1. Co4Cu2Y3 (C2/m): ML-r2SCAN meta-GGA ε_2^inter(0.5 eV) 49